Estimated by a model fitted to DFT

- Fm-3m Cu(110)/P6_3/mmc TiSe(10-10): estimated r²SCAN+rVV10 work of separation W_sep 1.51 J m⁻²
- P-31m Ta2N(0001)/Pm-3m ScPt(110): estimated r²SCAN+rVV10 work of separation W_sep 3.72 J m⁻²
- I-42d ZnGeAs2(100)/F-43m GaP(110): estimated r²SCAN+rVV10 work of separation W_sep 1.16 J m⁻²
- Pm-3m YbIn(111) on P42/mnm CoGa3(001): estimated r²SCAN+rVV10 work of separation W_sep 2.48 J m⁻²
- Cmce Ga(100)/P6_3/mmc PtSn(10-11): estimated r²SCAN+rVV10 work of separation W_sep 2.48 J m⁻²
- Pmmn RuB2(100)/Pmmn Cu3Al(021): estimated r²SCAN+rVV10 work of separation W_sep 3.03 J m⁻²
- P4/nmm ZrSiS(001) on Fm-3m SrF2(111): estimated r²SCAN+rVV10 (remark: this method failed a lab check: work of separation) work of separation W_sep 0.39 J m⁻²
- P2_12_12_1 Ag2SiO3(001)/R-3m Sb2Te2Se(0001): estimated r²SCAN+rVV10 work of separation W_sep 0.54 J m⁻²
- Nb(110)/Ta-terminated Ta2AlC(0001) stack: estimated r²SCAN+rVV10 (remark: this method has passed no lab check, and failed one on pairs that react) work of separation W_sep 5.3 J m⁻²
- Cmcm ZrSi(001)/Fd-3m NdPt2(100): estimated r²SCAN+rVV10 work of separation W_sep 3.13 J m⁻²
- Pm-3m BaMoO3(100)/I-4 Ni3P(110): estimated r²SCAN+rVV10 work of separation W_sep 1.85 J m⁻²
- Fm-3m LaH2(110)/P6_3/mmc TaS2(0001): estimated r²SCAN+rVV10 work of separation W_sep 1.9 J m⁻²
- Pmmn Cu3Al(001)/Pm-3m FeNi3(111): estimated r²SCAN+rVV10 work of separation W_sep 4.06 J m⁻²
- P6_3/mmc V2AlC(0001)/R-3 In6WO12(0001): estimated r²SCAN+rVV10 (remark: this method failed a lab check: work of separation) work of separation W_sep 3.33 J m⁻²
- P63/mmc BaAgP(0001) on R-3m Tl2O(0001): estimated r²SCAN+rVV10 work of separation W_sep 0.49 J m⁻²
- Fddd TiSi2(001) on P63/mmc AuSn(10-11): estimated r²SCAN+rVV10 work of separation W_sep 2.14 J m⁻²
- Ir(001)/NiGe(210) stack: estimated r²SCAN+rVV10 (remark: this method has passed no lab check, and failed one on pairs that react) work of separation W_sep 3.97 J m⁻²
- P4/mmm FePt(100)/Cmcm La3TaO7(001): estimated r²SCAN+rVV10 (remark: this method failed a lab check: work of separation) work of separation W_sep 2.12 J m⁻²
- Pnma CsPbBr3(010) on F-43m CdS(100): estimated r²SCAN+rVV10 work of separation W_sep 0.69 J m⁻²
- Pnma HfSi(210) on I4/mmm NbGa3(112): estimated r²SCAN+rVV10 work of separation W_sep 2.81 J m⁻²
- P42/mnm GeO2(100) on P-43n Ag3PO4(110): estimated r²SCAN+rVV10 work of separation W_sep 0.57 J m⁻²
- Cmce Ga(111) on Fm-3m HfN(100): estimated r²SCAN+rVV10 work of separation W_sep 1.79 J m⁻²
- P4/mmm Ba2Nb5O9(001)/Fd-3m PrMg2(110): estimated r²SCAN+rVV10 work of separation W_sep 1.96 J m⁻²
- P63/mmc Nb2GaC(10-10) on Fm-3m Pd(100): estimated r²SCAN+rVV10 work of separation W_sep 3.25 J m⁻²
- P6_3/mmc MnSb(10-11)/Fm-3m PtIn2(111): estimated r²SCAN+rVV10 work of separation W_sep 1.54 J m⁻²
- P-6m2 TaN(11-20)/I-42d CuGaTe2(103): estimated r²SCAN+rVV10 (remark: this method failed a lab check: work of separation) work of separation W_sep 1.9 J m⁻²
- Fd-3m SrPd2(100)/P4/nmm LaCuOSe(102): estimated r²SCAN+rVV10 (remark: this method failed a lab check: work of separation) work of separation W_sep 1.34 J m⁻²
- Cmce CoGe2(111)/Pnnm CuSe2(001): estimated r²SCAN+rVV10 work of separation W_sep 1.43 J m⁻²
- P6/mmm BaAg5(0001)/P-6m2 TaN(11-20): estimated r²SCAN+rVV10 work of separation W_sep 2.65 J m⁻²
- P6_3/mmc Ta2AlC(0001)/I4_1/a CaMoO4(101): estimated r²SCAN+rVV10 (remark: this method failed a lab check: work of separation) work of separation W_sep 1.66 J m⁻²
- P4/mmm BaNb4O6(001)/Pm-3m MgPd(110): estimated r²SCAN+rVV10 work of separation W_sep 1.21 J m⁻²
- CuPd(110) on CeO2(111) (fluorite structure): estimated r²SCAN+rVV10 (remark: this method failed a lab check: a work of adhesion's change between two substrates) work of separation W_sep 1.41 J m⁻²